All results below come from a machine-learned surrogate that estimates what the named method would give; none is a calculation or measurement. Some random noise has been added.

In this work, the relaxed film-substrate work of separation for YB6(111) (calcium hexaboride structure) covered first with a sheet density of 6.9e14 C atoms per cm² and then with Ag(111) (remark: this method has passed no lab check, and failed one on pairs that react) at the ML-estimated r2SCAN+rVV10 level is about 1.1 J/m2.
The ML-estimated r2SCAN prediction for the work of separation of Pt(111) on Ga-ended Ti2GaC(0001) (211 MAX structure) with 14.1 atoms/nm² of Mn where the two meet (remark: not checked against measurements) is about 4.0 J/m2.
What does ML-estimated HSE06 give for the neutral-pair binding energy of B occupying one Ge site next to the Co_Ge substitutional defect in Ge? -0.04 eV.
Applied to an interface holding 1/4 ML of C between Mo(110) and Hf-ended SrHfO3(101) (orthorhombic perovskite structure) (remark: this method failed a lab check: a work of adhesion's change between two substrates), ML-estimated r2SCAN+rVV10 gives the relaxed work of separation (cost per unit area of detaching the film, with the impurity on the more favourable face) as 1.6 J/m².
In the ML-estimated r2SCAN description of the Ga_Ge substitutional defect at the interface that Ge(110) forms with Ni2Si (remark: an idealized interface), the interface segregation energy is -0.4 eV.
Next is one Pd atom in place of a host Si atom as a nearest neighbour of one Co atom in an interstitial position in Si (Fd-3m) (remark: all defects neutral), where ML-estimated HSE06 puts the pair binding energy at 1.8 eV.
ML-estimated HSE06 predicts the complex binding energy (sum of the two neutral formation energies minus that of the neutral pair) for one C atom in place of a host Ge atom immediately neighbouring substitutional Br on the Ge site in SiGe, ordered as zinc blende (the real alloy is random) to be 0.9 eV.
ML-estimated r2SCAN+rVV10 | the Bi(0001)/Ta2C(01-12) (anti-CdI2 structure) interface after the addition of Cl impurities at 2.9e14 cm⁻² (remark: this method has passed no lab check, and failed one on pairs that react) | work of separation | 1.1 J/m²
Here the incremental binding energy (separate cluster and interstitial minus the combined complex, all neutral) for silicon containing interstitial Zr attached to a cluster of three Al substituted next to a vacancy is given by ML-estimated HSE06 as about 1.9 eV.
Property: defect-pair binding energy; system: a pair of adjacent defects in Ge (Fd-3m) comprising a single Na interstitial and Ru on a host lattice site (remark: all defects neutral); ML-estimated HSE06 value: 0.9 eV.
For the Ta interstitial at the Si(001) face beneath a layer of EuSi2 (remark: an idealized interface), the ML-estimated r2SCAN bulk-to-interface segregation energy is -2.4 eV.
For a pair of adjacent defects in silicon comprising the Co_i defect and substitutional Au on the Si site, we find the ML-estimated HSE06 binding energy (energy released when two neutral defects form a neutral pair) to be 1.4 eV.
Our ML-estimated r2SCAN+rVV10 estimate of the relaxed film-substrate work of separation for an interface holding B at 1/3 monolayer coverage between Cu(001) and HfO2(-111) (baddeleyite structure) (remark: this method failed a lab check: a work of adhesion's change between two substrates) is 1.3 J/m2.
Within ML-estimated r2SCAN, the work of separation (relaxed separated slabs minus the joined interface, per unit area, with the impurity on its preferred side) for a film of Sb(0001) on ζ-Fe2N-type W2C(111) with 9.5e14 atoms/cm² of Mn at the interface (remark: not checked against measurements) comes to about 2.5 J/m².
Entry for F at an interstitial site where amorphous Al0.6Nd0.4O1.5 meets Si(001) (remark: an idealized interface; a learned potential made the glass): ML-estimated r2SCAN segregation energy = -1.8 eV.
If ML-estimated r2SCAN is used for one Pt atom in an interstitial position sitting between the Pt2Ge film and the Si(111) surface (remark: an idealized interface), the resulting segregation energy (final minus initial energy as the dopant leaves the semiconductor interior for the best interface site) is -1.7 eV.
Evaluating the relaxed work of separation (cost per unit area of detaching the film, with the impurity on the more favourable face) for the Ag(111)-on-sinoite-type Si2N2O(010) interface carrying 0.83 ML of H (remark: not checked against measurements) with ML-estimated r2SCAN gives 0.2 J/m2.
The entry for an extra B atom between lattice sites in the interfacial region of La (fcc)/Si(111) (remark: an idealized interface) records the ML-estimated r2SCAN segregation energy (best interface site versus semiconductor bulk, negative values favour pile-up) as about -4.45 eV.
